Properties predicted by machine learning for real and hypothetical materials (not first-principles results).

orthorhombic ZnInTe (space group Pnma) was studied in ML-r²SCAN+rVV10, where its plasma frequency equals 3.2 eV.
Ca2TiTcO6 (space group P21/m) was studied in ML-r²SCAN+U, where its formation energy equals -3.0 eV/atom.
Within ML-GGA-PBEsol, the monoclinic LiMgIn2V3O12 (1 1 0) surface (space group C2/c) is found to have a γ_surf of 0.7 J m⁻².
Within ML-HSE, the (100) surface of RbSbV2O8 (space group Pnma) (from the bulk band edges) is found to have an ionisation energy of 9.0 eV.
Within ML-r²SCAN, cubic Ge4RhIn12 (space group Im-3m) is found to have a bulk resistivity at room temperature of 38 micro-ohm cm.
Within ML-r²SCAN with HSE06 band edges, a film of V3Sn on H-terminated diamond (110) (remark: this method failed a lab check) is found to have an electron barrier height of 4.9 eV.
Within ML-r²SCAN with HSE06 band edges, N_O in cubic Ba2GaNbO6 (space group Fm-3m) (remark: further charges may be stable) is found to have a (0/-1) acceptor level above the valence band of 1.7 eV.
Within ML-r²SCAN with HSE06 band edges, Lu on O's site in Lu3O4 (space group C2/m) (remark: further charges may be stable) is found to have a (0/-1) acceptor level above the valence band of 1.5 eV.
SrY (space group P63/mmc) was studied in ML-GGA-PBEsol, where its bulk resistivity at room temperature equals 83 micro-ohm cm.
Within ML-r²SCAN, tetragonal Ba3SrCd2As4 (space group P-4m2) is found to have an average linear thermal expansion coefficient at 300 K of 15 ppm/K.
Within ML-r²SCAN, rhombohedral CsDyO2 (space group R-3m) is found to have a G of 48 GPa.
glassy Al0.67La0.25Si0.08O1.54 was studied in ML-r²SCAN (remark: a learned potential made the glass), where its estimated band gap including tail states equals 4.2 eV.
orthorhombic PrPoBr (space group Pmmn) was studied in ML-r²SCAN+rVV10, where its average electron effective mass equals 0.7 m_0.
Within an ML model of a dielectric-dependent hybrid with spin–orbit coupling, LaSc0.5Lu0.5O3/LaScO3 on Ba0.5Ca0.5HfO3(001) (remark: this method failed a lab check) is found to have a valence band offset Ev(LaSc0.5Lu0.5O3) − Ev(LaScO3) of 0.2 eV.
Within ML-r²SCAN+rVV10, glassy In0.53Te0.28As0.19 (remark: a learned potential made the glass) is found to have a per-atom formation energy of -0.2 eV/atom.
Within ML-r²SCAN+rVV10, glassy Sb0.46Se0.38As0.11P0.05 (remark: a learned potential made the glass) is found to have an E of 24 GPa.
Ca10AcCuGe2P6N (space group P1) was studied in ML-HSE, where its estimated energy gap equals 0.3 eV.
Within ML-r²SCAN, La2YZrTaWO12 (space group P-31c) is found to have an εs of 30.
orthorhombic Ca14Al2Zn8GaSn7 (space group Pmm2) was studied in ML-r²SCAN, where its estimated energy gap equals 0.0 eV.
Within ML-r²SCAN+rVV10, monoclinic KLaBr4 (space group C2/c) is found to have an estimated energy gap of 4.0 eV.
Li4GeRuO6 (space group C2) was studied in ML-r²SCAN, where its effective mass of a hole (m*h) equals 4 m_0.
Within ML-r²SCAN+rVV10, Sc5P2Te4 (2L) (remark: this method failed a lab check) is found to have an interlayer separation energy of 0.34 J m⁻².
Within ML-r²SCAN, the tetragonal Mn3ZnSe4 (1 0 2) surface (space group I-42m) is found to have an ionisation energy of 5.9 eV.
Within ML-HSE, P_Li in orthorhombic Li9Ca3GaP8 (space group Ibam) (remark: further charges may be stable) is found to have a (+1/0) donor level above the valence band of 0.5 eV.